# Learned estimates of DFT results for materials that may not exist

Compound & Theory & Interface energy [J/m²] \\
\hline
NbCr2 on H-terminated diamond(111) & ML-DFT (r2SCAN) & 1.88 \\
Zr/AlSb(110) Schottky contact & ML-DFT (r2SCAN) & -0.27 \\
PdIn/GaP(110) Schottky contact & ML-DFT (r2SCAN) & 0.93 \\
V$_{3}$Si/ZnO(10-10) Schottky contact & ML-DFT (r2SCAN) & 0.60 \\
PtSi/AlP(110) Schottky contact & ML-DFT (r2SCAN) & 0.80 \\
Yb$_{3}$Ge$_{5}$/Ga$_{2}$AsP(001) Schottky contact & ML-DFT (r2SCAN) & 0.07 \\
Ni$_{2}$P/Si(001) Schottky contact & ML-DFT (r2SCAN) & 0.66 \\
Mo$_{3}$Si/AlN(10-10) Schottky contact & ML-DFT (r2SCAN) & 2.61 \\
PdAs2 on SiGe(110) & ML-DFT (r2SCAN) & 0.79 \\
ReSi/InGaAs$_{2}$(001) Schottky contact & ML-DFT (r2SCAN) & 1.61 \\
Pd/3C-SiC(001) Schottky contact & ML-DFT (r2SCAN) & -0.37 \\
Hf$_{5}$Si$_{3}$/Si(111) Schottky contact, with segregated O & ML-DFT (r2SCAN) & -0.37 \\
TaSn$_{2}$/4H-SiC(000-1) Schottky contact & ML-DFT (r2SCAN) & 1.72 \\
Hf$_{5}$Sn$_{3}$/AlGaSb$_{2}$(001) Schottky contact & ML-DFT (r2SCAN) & 0.41 \\
Ta$_{2}$C/GaP(001) Schottky contact & ML-DFT (r2SCAN) & 1.02 \\
ScB$_{2}$/H-terminated diamond(110) Schottky contact & ML-DFT (r2SCAN) & 1.45 \\
Fe/3C-SiC(001) Schottky contact & ML-DFT (r2SCAN) & 3.92 \\
VP/β-Ga$_{2}$O$_{3}$(100) Schottky contact & ML-DFT (r2SCAN) & 1.10 \\
ZrAg on AlGaAs2(001) & ML-DFT (r2SCAN) & -0.48 \\
LaPt$_{2}$/c-BN(110) Schottky contact & ML-DFT (r2SCAN) & 3.32 \\
Ni$_{2}$In$_{3}$/CdSe(000-1) Schottky contact & ML-DFT (r2SCAN) & 0.59 \\
YRh/AlGaSb$_{2}$(001) Schottky contact & ML-DFT (r2SCAN) & -0.19 \\
VB/ZnS(001) Schottky contact & ML-DFT (r2SCAN) & 1.99 \\
TiSb$_{2}$/Si(001) Schottky contact, with segregated P & ML-DFT (r2SCAN) & 0.87 \\
TiSi/SiGe(110) Schottky contact & ML-DFT (r2SCAN) & 1.42 \\
V$_{3}$Ir/c-BN(110) Schottky contact & ML-DFT (r2SCAN) & 3.90 \\
Gd3Si5 on GaAs(110) & ML-DFT (r2SCAN) & -0.19 \\
PtGe/CdTe(001) Schottky contact & ML-DFT (r2SCAN) & 0.78 \\
CoGa$_{3}$/AlGaN$_{2}$(0001) Schottky contact & ML-DFT (r2SCAN) & 1.35 \\
Y2C on In2AsP(001) & ML-DFT (r2SCAN) & -2.12 \\
Ir$_{2}$P/3C-SiC(001) Schottky contact & ML-DFT (r2SCAN) & 0.84 \\
ZrNi$_{3}$/InAlAs$_{2}$(110) Schottky contact & ML-DFT (r2SCAN) & 0.82 \\